{"compound": "K2ScPuSe4", "space_group": "P2/m", "method": "ML-r2SCAN+rVV10", "energy difference from the first conduction band to the next with the same spin [eV]": 0.02}
{"compound": "KCuScF6", "space_group": "C2/c", "method": "ML-r2SCAN+U", "energy difference from the first conduction band to the next with the same spin [eV]": 0.00}